Figure 3. Structure of Re0.32Mo0.68C, whose ML-estimated linear thermal expansion coefficient is 7.2 10⁻⁶/K.